Properties predicted by machine learning (not first-principles results):

[ML-r²SCAN+rVV10 with HSE06 band edges] fcc Cu (111)/rhombohedral BiFeO3 (11-20) contact (remark: this method failed a lab check): φ_Bn = 1.2 eV
[ML-r²SCAN+rVV10 with HSE06 band edges] tetragonal CuAu (110)/tetragonal ZnGa2Se4 (001) contact, coincidence cell 3 (remark: this method failed a lab check): φ_Bn = 1.2 eV